{"compound": "Ce5Sc8Ga35Fe7Co", "space_group": "Pmm2", "method": "ML-r2SCAN", "bulk resistivity times mean free path along the axis where the product is largest [×10⁻¹⁶ Ω m²]": 90}
{"compound": "orthorhombic TiPt2Al2", "space_group": "Pmmn, #59", "method": "ML-r2SCAN", "bulk resistivity times mean free path along the axis where the product is largest [×10⁻¹⁶ Ω m²]": 49}
{"compound": "monoclinic ZnHf3P4", "space_group": "P2/c, #13", "method": "ML-r2SCAN", "bulk resistivity times mean free path along the axis where the product is largest [×10⁻¹⁶ Ω m²]": 27}
{"compound": "tetragonal Mg3NbIrRu2O11", "space_group": "P4/mmm, #123", "method": "ML-r2SCAN", "bulk resistivity times mean free path along the axis where the product is largest [×10⁻¹⁶ Ω m²]": 253}
{"compound": "tetragonal YZr2Nb3Ni6Rh12", "space_group": "P4/nmm, #129", "method": "ML-r2SCAN", "bulk resistivity times mean free path along the axis where the product is largest [×10⁻¹⁶ Ω m²]": 28}
{"compound": "SrPd4SbP2", "space_group": "P4/mmm", "method": "ML-r2SCAN", "bulk resistivity times mean free path along the axis where the product is largest [×10⁻¹⁶ Ω m²]": 17}
{"compound": "orthorhombic Ba4Ag3O", "space_group": "Pmm2, #25", "method": "ML-r2SCAN", "bulk resistivity times mean free path along the axis where the product is largest [×10⁻¹⁶ Ω m²]": 55}
{"compound": "orthorhombic MgGa4Fe2Ni3Ir2", "space_group": "Amm2, #38", "method": "ML-r2SCAN", "bulk resistivity times mean free path along the axis where the product is largest [×10⁻¹⁶ Ω m²]": 25}
{"compound": "Mg6ZnCd2Ge3Au12", "space_group": "Pm", "method": "ML-r2SCAN", "bulk resistivity times mean free path along the axis where the product is largest [×10⁻¹⁶ Ω m²]": 18}
{"compound": "Ca3Sr2Al9", "space_group": "R-3m", "method": "ML-r2SCAN", "bulk resistivity times mean free path along the axis where the product is largest [×10⁻¹⁶ Ω m²]": 46}
{"compound": "Hf12Mo2C4O3", "space_group": "P63/m", "method": "ML-r2SCAN", "bulk resistivity times mean free path along the axis where the product is largest [×10⁻¹⁶ Ω m²]": 50}
{"compound": "Ca2Nb10Ga9SnPt4", "space_group": "P-3m1", "method": "ML-r2SCAN", "bulk resistivity times mean free path along the axis where the product is largest [×10⁻¹⁶ Ω m²]": 81}